glassy Ta-Si-Zr-O (cation ratio Ta:Si:Zr = 69:23:8) by ML-r²SCAN+rVV10 (remark: a learned potential made the glass) => density 6.16 g/cm³
monoclinic Y6Te5Se (No. 12), (131) facet by ML-r²SCAN => surface energy 0.46 J/m²
Cu, Mg at infinite dilution by ML-r²SCAN => heat of solution from its element 0.07 eV
NiSi2(110)/single-layer InSe junction by ML-r²SCAN+rVV10 with HSE06 band edges (remark: this method failed a lab check) => electron barrier 0.52 eV